Estimated by a model fitted to DFT

4H-SiC (P63mc), F on C's site next to interstitial Fe
functional: estimated HSE06
binding energy (positive if they attract) (F_C(+1) + Fe_i(+1) → F_C–Fe_i(+2)): 0.67 eV

monoclinic HfO2, copper-hafnium pair (CuHf–HfO)
functional: ML-HSE06
remark: shallow levels aren't counted
transition level above valence band (-1/-2): 4.64 eV

hexagonal GaN, copper-nickel pair (Cu_Ga–Ni_i)
functional: ML-HSE06
remark: shallow levels aren't counted
transition level below conduction band (-1/-2): 0.15 eV